Learned estimates of DFT results for possibly hypothetical materials (not calculations).

Calculations on the (10-10) surface of Ti3C [P6_322] with ML-r²SCAN yield a γ_surf of 2.34 J/m2.
Calculations on the (11-1) surface of Sn2GeSb6Te12 [P-1] with ML-r²SCAN yield a γ_surf of 0.17 J/m2.
Calculations on the (100) surface of SrSc2S4 [Pnma] with ML-r²SCAN yield a γ_surf of 0.69 J/m2.
Calculations on the (001) surface of Ti5TaB3 [C2/m] with ML-r²SCAN yield a γ_surf of 2.61 J/m2.